Surrogate-model predictions

Im-3m Ra(110) on Pm-3n Cr3Si(110)
functional: surrogate r2SCAN+rVV10
ideal work of separation: 1.9 J m⁻²

P-6m2 MoP(0001) on Pm-3m HfRu(100)
functional: surrogate r2SCAN+rVV10
ideal work of separation: 5 J m⁻²

hexagonal Dy(0001) deposited on TiO2(110) [P4_2/mnm]
functional: surrogate r2SCAN+rVV10
remark: this method failed a lab check: work of separation
ideal work of separation: 3.1 J m⁻²

tetragonal AgGaSe2(110) deposited on cubic YN(100)
functional: surrogate r2SCAN+rVV10
ideal work of separation: 0.7 J m⁻²

Fm-3m Pd(110) on Pnma LaInO3(100)
functional: surrogate r2SCAN+rVV10
remark: this method failed a lab check: work of separation
ideal work of separation: 1.6 J m⁻²

P42/mnm IrO2(101) on P6322 Ni3N(0001)
functional: surrogate r2SCAN+rVV10
ideal work of separation: 3.3 J m⁻²

orthorhombic Sr2Nb2O7(010) deposited on monoclinic Gd3BiO3(100)
functional: surrogate r2SCAN+rVV10
ideal work of separation: 1.1 J m⁻²

hexagonal Dy(0001) deposited on hexagonal Pd2Si(10-10)
functional: surrogate r2SCAN+rVV10
ideal work of separation: 3.8 J m⁻²

Pm-3m CsAu(100) on P-62m NaO(10-10)
functional: surrogate r2SCAN+rVV10
ideal work of separation: 0.8 J m⁻²

cubic SrHg(110) deposited on rhombohedral Ga2O3(01-12)
functional: surrogate r2SCAN+rVV10
remark: this method failed a lab check: work of separation
ideal work of separation: 1.7 J m⁻²

fcc Rh(111) deposited on cubic Laves phase PrPt2(100)
functional: surrogate r2SCAN+rVV10
ideal work of separation: 3.9 J m⁻²

tetragonal MoSi2(001) deposited on chalcopyrite CuInTe2(110)
functional: surrogate r2SCAN+rVV10
remark: this method failed a lab check: work of separation
ideal work of separation: 1.1 J m⁻²

Pm-3m NdZn(100) on C2/m Al2O3(100)
functional: surrogate r2SCAN+rVV10
remark: this method failed a lab check: work of separation
ideal work of separation: 0.9 J m⁻²

Pnma YF3(010) on Fm-3m LaP(100)
functional: surrogate r2SCAN+rVV10
ideal work of separation: 0.5 J m⁻²

Pm-3m MgAu(110) on I4/mmm OsAl2(110)
functional: surrogate r2SCAN+rVV10
remark: this method failed a lab check: work of separation
ideal work of separation: 2.6 J m⁻²

hexagonal NbSi2(0001) deposited on AlB2-type ThNi2(0001)
functional: surrogate r2SCAN+rVV10
ideal work of separation: 4.6 J m⁻²